crystal	method	remark	predicted Tauc gap [eV]
In0.72W0.18Ge0.1O1.82 glass	ML-r2SCAN with HSE06's shift	a learned potential made the glass; this method failed a lab check	3.3
AlOxNy glass (N/(N+O) = 0.59)	ML-r2SCAN with HSE06's shift	a learned potential made the glass; this method failed a lab check	4.0
amorphous La15Se67S18	ML-r2SCAN with HSE06's shift	a learned potential made the glass; this method failed a lab check	1.6
amorphous Ni60P34Y6 oxide	ML-r2SCAN with HSE06's shift	a learned potential made the glass; this method failed a lab check	5.0
Sb12Si21Te67 glass	ML-r2SCAN with HSE06's shift	a learned potential made the glass; this method failed a lab check	1.0
Sb41Se59 glass	ML-r2SCAN with HSE06's shift	a learned potential made the glass; this method failed a lab check	1.3
Ga0.48La0.35Si0.17O1.585 glass	ML-r2SCAN with HSE06's shift	a learned potential made the glass; this method failed a lab check	5.0
amorphous Si51Ge30Y19 oxynitride with 9% N	ML-r2SCAN with HSE06's shift	a learned potential made the glass; this method failed a lab check	5.1
Si0.52Al0.39B0.09OxNy glass (N/(N+O) = 0.73)	ML-r2SCAN with HSE06's shift	a learned potential made the glass; this method failed a lab check	4.7
Hf0.83Ta0.13Ge0.04O2.065 glass	ML-r2SCAN with HSE06's shift	a learned potential made the glass; this method failed a lab check	5.1
Mg13O67Te20 glass	ML-r2SCAN with HSE06's shift	a learned potential made the glass; this method failed a lab check	3.7
amorphous Ge38Se53S9	ML-r2SCAN with HSE06's shift	a learned potential made the glass; this method failed a lab check	1.4
Ba0.61Ti0.39O1.39 glass	ML-r2SCAN with HSE06's shift	a learned potential made the glass; this method failed a lab check	4.7
amorphous Si69Hf23B8 oxide	ML-r2SCAN with HSE06's shift	a learned potential made the glass; this method failed a lab check	6.4
Si0.77Ca0.16P0.07O1.875 glass	ML-r2SCAN with HSE06's shift	a learned potential made the glass; this method failed a lab check	7.1
Sb4Se45Te27Zr24 glass	ML-r2SCAN with HSE06's shift	a learned potential made the glass; this method failed a lab check	1.2
Ge13S87 glass	ML-r2SCAN with HSE06's shift	a learned potential made the glass; this method failed a lab check	2.4
amorphous Ti79Ta17Si4 oxide	ML-r2SCAN with HSE06's shift	a learned potential made the glass; this method failed a lab check	4.1
Ta0.51Hf0.26Al0.23O2.14 glass	ML-r2SCAN with HSE06's shift	a learned potential made the glass; this method failed a lab check	4.9
Si0.79B0.16Al0.05O1.895 glass	ML-r2SCAN with HSE06's shift	a learned potential made the glass; this method failed a lab check	8.0
Al0.46Hf0.37Zr0.17O1.77 glass	ML-r2SCAN with HSE06's shift	a learned potential made the glass; this method failed a lab check	5.5
Ta0.8Si0.1Ba0.1O2.3 glass	ML-r2SCAN with HSE06's shift	a learned potential made the glass; this method failed a lab check	4.7
amorphous Ga nitride	ML-r2SCAN with HSE06's shift	a learned potential made the glass; this method failed a lab check	2.9
amorphous Nb63Hf19Zr15Ge3 oxide	ML-r2SCAN with HSE06's shift	a learned potential made the glass; this method failed a lab check	4.3
Lu0.67Sc0.23K0.1OxNy glass (N/(N+O) = 0.31)	ML-r2SCAN with HSE06's shift	a learned potential made the glass; this method failed a lab check	3.3
amorphous Al65Si25Hf10 oxide	ML-r2SCAN with HSE06's shift	a learned potential made the glass; this method failed a lab check	6.1
Y0.94B0.06O1.5 glass	ML-r2SCAN with HSE06's shift	a learned potential made the glass; this method failed a lab check	5.2
amorphous B45Ni44Si11 oxide	ML-r2SCAN with HSE06's shift	a learned potential made the glass; this method failed a lab check	5.0
Si0.93B0.04Mg0.03O1.95 glass	ML-r2SCAN with HSE06's shift	a learned potential made the glass; this method failed a lab check	7.8
amorphous Hf44Ti36Si20 oxide	ML-r2SCAN with HSE06's shift	a learned potential made the glass; this method failed a lab check	4.3
Ge12In40Se48 glass	ML-r2SCAN with HSE06's shift	a learned potential made the glass; this method failed a lab check	0.8
As29S55Si16 glass	ML-r2SCAN with HSE06's shift	a learned potential made the glass; this method failed a lab check	2.2